Estimates only: a machine-learned model predicted what each named method would give, and no value below is a calculation or measurement. Some random noise has been added.

The ML-predicted HSE06 result for the association energy (energy released on pairing, with all species neutral) of a single Ge vacancy directly beside the C_i defect in SiGe, ordered as zinc blende (the real alloy is random) is 3.5 eV.
The ML-predicted HSE06 data give the neutral-pair binding energy for an extra Sc atom between lattice sites in the first coordination shell of a single Be atom replacing Si in SiGe, ordered as zinc blende (the real alloy is random) as 2.4 eV.
The value we adopt for the ML-predicted HSE06 binding energy of a single Se atom replacing Ge in the first coordination shell of the Cr-on-Ge substitution in SiGe (F-43m) (remark: all defects neutral) is about 1.7 eV.
The cluster binding energy (isolated neutral vacancy and dopants minus the neutral cluster) obtained with ML-predicted HSE06 for a complex of one vacancy and three Mg and one Ga on adjoining lattice sites in silicon is 6.6 eV.
In the case of Cu on the Si sublattice with Ru substituting for Ge as its nearest neighbour in SiGe, the neutral-pair binding energy (positive when the pair is more stable than its separate neutral parts) from ML-predicted HSE06 is about 0.52 eV.
The stepwise interstitial binding energy obtained with ML-predicted HSE06 for the defect in Ge (Fd-3m) made by adding an interstitial Hf atom to a dopant-vacancy complex of composition Si3V (remark: all defects neutral) is 3.6 eV.
[ML-predicted HSE06] The pair dissociation energy (energy needed to split the neutral pair into isolated neutral defects) for interstitial Hf in the first coordination shell of the Br-on-Ge substitution in SiGe (F-43m) is 2.65 eV.
The capture energy (drop in energy on adding one neutral interstitial to the neutral cluster) for the Zr_i defect held at the dopant-decorated vacancy As3V in germanium, according to ML-predicted HSE06, is 2.1 eV.
Here the neutral-pair binding energy for the nearest-neighbour configuration of Mg at a site normally held by Ge and an extra Fe atom between lattice sites in SiGe is given by ML-predicted HSE06 as about 1.8 eV.
The value we adopt for the ML-predicted HSE06 neutral complex binding energy of Ga substituting for Si adjacent to Na on the Si sublattice in SiGe, ordered as zinc blende (the real alloy is random) is about 0.8 eV.
At the ML-predicted HSE06 level, the interstitial trapping energy for an interstitial C atom added to the vacancy-dopant cluster S2V in silicon (remark: all defects neutral) is 2.1 eV.
